# Predictions of a model fitted to DFT for real and hypothetical materials (not first-principles results)

| formula | symmetry | system | method | remark | result |
|---|---|---|---|---|---|
| AlSb–CdSe heterointerface on InAs(001) | - | - | ML-HSE06 + SOC | this method failed a lab check | hole barrier from the first layer into the second layer 1.2 eV |
| CaAlTaO₅ | No. 15 | substitutional platinum on the tantalum site (PtTa) | ML-r2SCAN with HSE06 band edges | further charges may be stable | trap level E_t − E_v (0/-1) 1.6 eV |
| Tl₂BaO₂ | No. 166 | - | ML-r2SCAN | - | heat of formation -1.6 eV per atom |
| Mg₂Nb₂O₇ | No. 14 | - | ML-r2SCAN | - | heat of formation -3.0 eV per atom |
| film of Ru(0001) on GaN(112̄0) | - | - | ML-r2SCAN+rVV10 | this method failed a lab check | separation work 2.5 J/m^2 |
| (001) Zn₁₁Sn₃Si₄Sb₂Te₁₀ surface | No. 119 | - | ML-r2SCAN+rVV10 | - | work function φ 4.4 eV |
| (32̄1̄2) YCrNbO₇ surface | No. 148 | - | ML-r2SCAN+rVV10 | - | ionisation energy 7.9 eV |
| In₀.₁₂₅Ga₀.₈₇₅As₀.₉₃₇₅P₀.₀₆₂₅–Ge₀.₈₇₅Si₀.₁₂₅ heterointerface on Ge(110) | - | - | ML-HSE06 + SOC | this method failed a lab check | hole barrier from the first layer into the second layer -0.5 eV |
| β-Al₁.₅In₀.₂₅Ga₀.₂₅O₃–β-Ga₀.₇₅Al₁.₂₅O₃ heterointerface on β-Al₀.₇₅Ga₁.₂₅O₃(001) | - | - | an ML model of a dielectric-dependent hybrid + SOC | this method failed a lab check | electron barrier from the first layer into the second layer 0.3 eV |
| (101̄0) BaCu₃O₄ surface | No. 190 | - | ML-r2SCAN | - | H adsorption energy (r2SCAN) -1.2 eV |
| C₁₁H₁₃N₅ | No. 2 | - | ML-r2SCAN | - | electron band mass 6 m₀ |
| YS2 | C2/c | Y vacancy | ML-r2SCAN+rVV10 with HSE06 band edges | further charges may be stable | trap level E_t − E_v (0/-1) 0.8 eV |